Compound  Method  Remark  Unrelaxed work of separation [J/m²]
crystalline Zr₃MoN₄/a-HfO₂, with 2 O/nm² at the interface  ML-DFT (r2SCAN)  a learned potential made the glass  4.22
largely disordered HfPb/a-Al₂O₃, with 2 O/nm² at the interface  ML-DFT (r2SCAN)  a learned potential made the glass  2.37
largely disordered Ba3Ir on amorphous ZrO2  ML-DFT (r2SCAN)  a learned potential made the glass  3.02
crystalline Ti₃VN₄/a-ZrO₂  ML-DFT (r2SCAN)  a learned potential made the glass  1.91
crystalline Ti₃MoC₄/a-ZrO₂, with 2 O/nm² at the interface  ML-DFT (r2SCAN)  a learned potential made the glass  3.69
HfTl on amorphous Al2O3 with 7 O/nm² between them  ML-DFT (r2SCAN)  a learned potential made the glass  2.87
largely disordered Zr₃Rh/a-HfO₂  ML-DFT (r2SCAN)  a learned potential made the glass  3.86
MoY on amorphous HfSiO4  ML-DFT (r2SCAN)  a learned potential made the glass  2.63
Re3Co on amorphous HfO2  ML-DFT (r2SCAN)  a learned potential made the glass  2.61
La₃Ir/a-HfO₂  ML-DFT (r2SCAN)  a learned potential made the glass  2.89
crystalline Ta₃NbC₄/a-HfSiO₄  ML-DFT (r2SCAN)  a learned potential made the glass  1.20
NiOs/a-Al₂O₃, with 4.5 O/nm² at the interface  ML-DFT (r2SCAN)  a learned potential made the glass  1.89